Wherever a method is named below, the value is a machine-learned estimate of what it would give, not a calculation or measurement. Some random noise has been added.

This section concerns a film of Mo(110) on Mo-ended CuAl2-type Mo2B(001) with 9.8e14 atoms/cm² of O at the interface (remark: this method has passed no lab check, and failed one on pairs that react), whose relaxed work of separation (impurity left on the energetically preferred surface) in surrogate r2SCAN+rVV10 is 3.35 J/m2.
As for Cr(110) deposited over 9.0 atoms/nm² of Cl on CrB-type YSi(111) (remark: not checked against measurements), the relaxed work of separation (cost per unit area of detaching the film, with the impurity on the more favourable face) with surrogate r2SCAN comes out at 0.31 J/m2.
The surrogate r2SCAN+rVV10 value of the work of separation (relaxed, with the impurity staying on whichever surface gives the lower energy) for Mo(110) on AlPO4(10-12) (berlinite structure) with 1.2e15 N atoms per square centimetre where the two meet (remark: this method failed a lab check: a work of adhesion's change between two substrates) is about 1.12 J/m².
In this work, the impurity-modified work of separation for Al(111)/TiSi2(010) (C49 structure) with O impurities at 5.6e14 cm⁻² between film and substrate (remark: not checked against measurements) at the surrogate r2SCAN level is about 1.2 J/m².
Evaluating the relaxed work of separation (cost per unit area of detaching the film, with the impurity on the more favourable face) for Ag(111) deposited over 5.1 atoms of Al per square nanometre on OsO2(101) (rutile structure) (remark: not checked against measurements) with surrogate r2SCAN gives about 0.9 J/m2.
Turning to the Pd(001)/delafossite-type PdCoO2(01-12) boundary decorated with 5.8 atoms of S per square nanometre (remark: not checked against measurements), the surrogate r2SCAN relaxed adhesion energy (work per area to split the interface, minimized over which surface keeps the impurity) amounts to about 0.6 J/m2.
Density functional theory with surrogate r2SCAN+rVV10 puts the work of separation for an overlayer of Cd(0001) on B-ended AlB2(0001) (aluminium diboride structure) with Zr at a coverage of 0.71 ML at the buried interface (remark: this method has passed no lab check, and failed one on pairs that react) at 2.51 J/m2.
Here the relaxed film-substrate work of separation for Cu(001)/HfO2(-111) (baddeleyite structure) with Mn at 4.6 atoms per nm² between film and substrate (remark: this method failed a lab check: a work of adhesion's change between two substrates) is given by surrogate r2SCAN+rVV10 as 1.6 J/m².
Result for PtCoO2(01-12) (delafossite structure) covered first with S at 4.3 atoms per nm² and then with Os(0001) (remark: this method has passed no lab check, and failed one on pairs that react), surrogate r2SCAN+rVV10 level, work of separation after relaxation: 0.7 J/m2.
